Surrogate-model predictions (not calculations):

compound & symmetry & theory & remark & result \\
\hline
Cu3Cd2Sn & P2/c & ML-r²SCAN & - & bulk modulus K 95 GPa \\
In3Co on top of a-ZrO2, interfacial oxygen 2 nm⁻² & - & ML-r²SCAN & a learned potential made the glass; this method failed a lab check & metal gate effective work function 4.34 eV \\
melt-quenched amorphous Zn0.42Sn0.32In0.26O1.45 & - & ML-r²SCAN+rVV10 & a learned potential made the glass & energy of formation from the elements -1.70 eV per atom \\
melt-quenched amorphous Na0.46Zr0.23Hf0.23Si0.08O1.31 & - & ML-r²SCAN & a learned potential made the glass & static k value 13.1 \\